These calculated values have been blurred a little, so none is exact.

At the approximate r2SCAN+rVV10 with HSE06 band edges level, the conduction band offset of the top layer with respect to the bottom layer for a WSeS/PtSTe heterobilayer is -0.24 eV.
With approximate r2SCAN+rVV10 with HSE06 band edges, the conduction band offset of the top layer with respect to the bottom layer for a WSeTe/MoSSe heterobilayer is about 0.0 eV.
For the conduction band offset of the top layer with respect to the bottom layer of a BiTeBr/PbI<sub>2</sub> heterobilayer, approximate r2SCAN+rVV10 with HSE06 band edges yields about -1.36 eV.
Within approximate r2SCAN+rVV10 with HSE06 band edges, the conduction band offset of the top layer with respect to the bottom layer for a BN/Mo<sub>0.5</sub>W<sub>0.5</sub>Se<sub>2</sub> heterobilayer comes to about 2.79 eV.
